Estimates for ideal, clean interfaces

## MgTe(11-20)/CuInSe$_2$(101)
ML-predicted r2SCAN+rVV10 results
work of separation: 0.5 J/m2

## cubic CdSe(100)/As$_2$O$_5$(100)
ML-predicted r2SCAN+rVV10 results
work of separation: 1.3 J/m2